Estimates for ideal, clean interfaces

cubic AlSb (100)/tetragonal ZnGa2Te4 (100) | estimated r2SCAN+rVV10 | interface separation energy: 0.99 J m-2
L12-ordered CuAu3 (100)/FeB-type TiB (210) | estimated r2SCAN+rVV10 | interface separation energy: 3.59 J m-2
hexagonal WC (11-20)/t-ZrO2 (100) | estimated r2SCAN+rVV10 (remark: this method failed a lab check: work of separation) | interface separation energy: 2.44 J m-2
cubic RbMnF3 (100)/orthorhombic Pb2OClF (010) | estimated r2SCAN+rVV10 | interface separation energy: 0.42 J m-2
tetragonal Nb3B2 (100)/B1 NaI (110) | estimated r2SCAN+rVV10 (remark: this method failed a lab check: work of separation) | interface separation energy: 1.08 J m-2
C49 ZrSi2 (001)/orthorhombic CuSbS2 (100) | estimated r2SCAN+rVV10 (remark: this method failed a lab check: work of separation) | interface separation energy: 1.47 J m-2
cubic GaSb (110)/hexagonal CdSe (11-20) | estimated r2SCAN+rVV10 | interface separation energy: 0.38 J m-2
cubic HfB12 (110)/cubic NbRuSb (110) | estimated r2SCAN+rVV10 (remark: this method failed a lab check: work of separation) | interface separation energy: 3.58 J m-2